ScAl3Ge3 (R-3) by ML-DFT-HSE06 -> estimated energy gap 0.0 eV
bilayer of CaMgP2Se6 by ML-r2SCAN+rVV10 (remark: this method failed a lab check) -> W_sep 0.22 J/m^2
amorphous La51As49 oxynitride with 16% N by ML-DFT-HSE06 (remark: a learned potential made the glass) -> estimated band gap including tail states 4.1 eV
ScF3 (100)/Sr2Nb2O7 (010) stack by ML-r2SCAN+rVV10 (remark: this method failed a lab check) -> ideal work of separation 1.0 J/m^2
Mn2VAg2O8 (I4/m) by ML-DFT-HSE06 -> estimated energy gap 0.4 eV
Ni2IP (Cmcm) by ML-r2SCAN, quasi-harmonic to first order -> average linear CTE at 300 K (r2SCAN) 17 ppm/K
olivine-type Ca2GeS4, interstitial S by ML-r2SCAN with HSE06 band edges (remark: further charges may be stable) -> (1+/0) thermodynamic transition level above the valence band edge 0.8 eV
Si4CS (P-1), C-site vacancy by ML-r2SCAN with HSE06 band edges (remark: further charges may be stable) -> (1+/0) thermodynamic transition level above the valence band edge 0.3 eV